Predictions of a model fitted to DFT for known or invented materials:

La2Pd2Ge3 in C2/m by ML-DFT (r2SCAN) => cohesive energy per atom 4.8 eV atom⁻¹